Sn4Ag (Cmcm) was studied in ML-r²SCAN, where its vib. free energy (100 K) equals 2.9 meV atom⁻¹.
Within ML-r2SCAN shifted to the HSE06 gap, AcBaBS4 (P21/m) is found to have an absorption threshold for vertical transitions at α = 1 μm⁻¹ of 3.83 eV.
W2Zn5Mo (I4/mmm) was studied in ML-r²SCAN, where its interband ε2 at 1.25 eV equals 24.4.
MgAu (Pmma) was studied in ML-r²SCAN, where its density of states at the Fermi energy equals 0.268 per eV per atom.